- trigonal ordered SbSe₀.₂₅Te₁.₇₅ in P3̄m1: ML-r²SCAN+rVV10 dielectric loss factor ε″ at 633 nm wavelength 47.3
- Fm-3m KCl(100) on P-1 Nb2Se9(001): ML-r²SCAN+rVV10 smallest cross-interface atomic separation 3.12 angstrom